# Neural-network predictions (not simulated directly)

an ML model of the study of adsorption in HSE06+D4 (starting from r2SCAN's structures) run on fcc cobalt metal, (211)-oriented surface finished: sulfur adsorption energy E_ads at the HSE06-D4 level = -2.33 eV
ML-RPBE run on LaGa4P4Ir4 in P1, (001) surface finished: adsorption energy of atomic hydrogen at the GGA-RPBE level = -0.40 eV
an ML model of the study of adsorption in HSE06 (starting from r2SCAN's structures) run on YFeC2 in Amm2, (100) surface finished: HSE06 adsorption energy of N = -0.34 eV
ML-RPBE run on Co3In2Sc3La6N4 in Cmcm, (010)-oriented surface finished: adsorption energy of atomic chlorine at the GGA-RPBE level = -2.47 eV
ML-r²SCAN run on AlZnAgSe3 in C2221, (011)-oriented surface finished: DFT-r2SCAN adsorption energy of atomic fluorine = -0.30 eV
ML-RPBE run on Ga3CuRh4 in Pmmm, (100)-oriented surface finished: adsorption energy of CH3 calculated with the RPBE functional = 1.00 eV
ML-RPBE run on TaTe in P-6m2, (10-11)-oriented surface finished: adsorption energy of atomic nitrogen at the GGA-RPBE level = -1.46 eV
ML-RPBE run on Co6VLa3Ge5 in Cmmm, (110)-oriented surface finished: adsorption energy of atomic hydrogen at the GGA-RPBE level = -0.63 eV
ML-RPBE run on IrCuSiS4 in Imma, (013)-oriented surface finished: adsorption energy of atomic oxygen at the GGA-RPBE level = 0.74 eV
ML-RPBE run on InCr2 in I4/mmm, (001)-oriented surface finished: adsorption energy of atomic chlorine at the GGA-RPBE level = -1.09 eV
an ML model of the study of adsorption in HSE06+D4 (starting from r2SCAN's structures) run on Pt3SrGe in I4mm, (101)-oriented surface finished: ΔE_ads(CO) at the HSE06-D4 level = -2.26 eV
ML-RPBE run on FeAg2Si in Fm-3m, (110)-oriented surface finished: adsorption energy of atomic hydrogen at the GGA-RPBE level = -0.14 eV